monoclinic CsK10Mg2As20P3 in P21 | ML-r2SCAN+rVV10 | electron band mass 1.1 m0
monoclinic Mg2NiSeO6 in C2/c | ML-r2SCAN+U | electron band mass 0.5 m0
triclinic Li2PbOsCl8 in P-1 | ML-r2SCAN+rVV10 | electron band mass 11 m0
triclinic C15H9IO2 in P-1 | ML-r2SCAN+rVV10 | electron band mass 6 m0
C14H40N6O16 in I4/mmm | ML-r2SCAN+rVV10 | electron band mass 10 m0
SrCrIn3F10 in C2 | ML-r2SCAN+U | electron band mass 1.5 m0
orthorhombic NaIn2I3 in Immm | ML-r2SCAN+rVV10 | electron band mass 0.4 m0
triclinic KRbNa2GdGeI9 in P-1 | ML-r2SCAN+rVV10 | electron band mass 18 m0
monoclinic K4Al3Tl8F21 in P21/m | ML-r²SCAN | electron band mass 0.9 m0
monoclinic BaAl4Se7 in C2/c | ML-r2SCAN+rVV10 | electron band mass 0.4 m0
Sr4Cr3O9 in P1 | ML-r2SCAN+U | electron band mass 15 m0
monoclinic Sr7Al2Sb2Pt6O25 in C2 | ML-r²SCAN | electron band mass 2.4 m0
monoclinic ordered Mg0.75Zn0.25O in Cm | ML-r2SCAN+U | electron band mass 0.3 m0
monoclinic HgPuO2(TaO3)2 in C2/m | ML-r2SCAN+rVV10 | electron band mass 12 m0
monoclinic RbAsSe2 in C2/c | ML-r2SCAN+rVV10 | electron band mass 0.8 m0
Nb3VGa2O13 in C2/m | ML-r²SCAN | electron band mass 3 m0